Estimates for ideal, clean interfaces

With ML-estimated r2SCAN+rVV10, we obtain for niobium(100) grown on Sr4P2O(101) (remark: this method failed a lab check: work of separation) a work of separation of 1.5 J m-2.
With ML-estimated r2SCAN+rVV10, we obtain for platinum(100) grown on CoPt(001) a work of separation of 4.67 J m-2.
With ML-estimated r2SCAN+rVV10, we obtain for I41/amd YSi2(001) on I4/mmm Pt2Si(100) a work of separation of 2.93 J m-2.
With ML-estimated r2SCAN+rVV10, we obtain for Pd3Sn(100) grown on copper germanide (001) a work of separation of 3.15 J m-2.
With ML-estimated r2SCAN+rVV10, we obtain for tetrairon nitride (100) grown on niobium phosphide (001) a work of separation of 4.3 J m-2.
Calculations on thorium mononitride (111) grown on rubidium tetrafluoroaluminate (100) with ML-estimated r2SCAN+rVV10 (remark: this method failed a lab check: work of separation) yield a work of separation of 0.78 J m-2.
With ML-estimated r2SCAN+rVV10, we obtain for tantalum(100) grown on titanium(0001) a work of separation of 4.34 J m-2.
With ML-estimated r2SCAN+rVV10, we obtain for I4/mmm WSi2(001) on P-3m1 CaMg2Sb2(0001) (remark: this method failed a lab check: work of separation) a work of separation of 1.31 J m-2.
Calculations on gadolinium aluminate (100) grown on magnesium scandium sulfide (110) with ML-estimated r2SCAN+rVV10 yield a work of separation of 1.21 J m-2.
With ML-estimated r2SCAN+rVV10, we obtain for titanium diboride (0001) grown on ScAlN2(010) [wurtzite (10-10)] (remark: this method failed a lab check: work of separation) a work of separation of 2.71 J m-2.
Calculations on rubidium selenide (111) grown on rhombohedral alumina(0001) with ML-estimated r2SCAN+rVV10 yield a work of separation of 0.97 J m-2.
Calculations on I4/mcm Co2B(110) on P42/mnm MoO2(001) with ML-estimated r2SCAN+rVV10 yield a work of separation of 2.94 J m-2.
Calculations on LiTl(110) grown on YPd3(100) with ML-estimated r2SCAN+rVV10 yield a work of separation of 2.49 J m-2.
With ML-estimated r2SCAN+rVV10, we obtain for Ti9Se2(100) grown on RbErO2(10-14) (remark: this method failed a lab check: work of separation) a work of separation of 1.77 J m-2.
With ML-estimated r2SCAN+rVV10, we obtain for C2/m AlNbO4(20-1) on P42/mnm MgF2(100) a work of separation of 0.64 J m-2.
With ML-estimated r2SCAN+rVV10, we obtain for tantalum nitride (10-11) (P-6m2) grown on ZrGeTe4(010) (remark: this method failed a lab check: work of separation) a work of separation of 2.19 J m-2.
With ML-estimated r2SCAN+rVV10, we obtain for P4132 Ta3Al2C(100) on P213 PtAl(110) a work of separation of 3.82 J m-2.
Calculations on NbGa3(001) grown on magnesium diboride (0001) with ML-estimated r2SCAN+rVV10 yield a work of separation of 4.14 J m-2.
Calculations on Ir3Ge7(100) grown on barium oxide (100) with ML-estimated r2SCAN+rVV10 (remark: this method failed a lab check: work of separation) yield a work of separation of 1.06 J m-2.
Calculations on thorium dioxide (110) covered by yttrium(0001) with ML-estimated r2SCAN+rVV10 (remark: this method failed a lab check: a work of adhesion's change between two substrates) yield a work of separation of 1.61 J m-2.
Calculations on IrGe4(10-11) grown on samarium(0001) with ML-estimated r2SCAN+rVV10 yield a work of separation of 2.97 J m-2.
With ML-estimated r2SCAN+rVV10, we obtain for thulium(10-10) grown on SrNbO3(010) a work of separation of 2.85 J m-2.
Calculations on AlO2H(100) grown on antimony triiodide (0001) with ML-estimated r2SCAN+rVV10 yield a work of separation of 0.22 J m-2.
Calculations on LiZn(111) grown on cadmium chloride (0001) with ML-estimated r2SCAN+rVV10 (remark: this method failed a lab check: work of separation) yield a work of separation of 0.41 J m-2.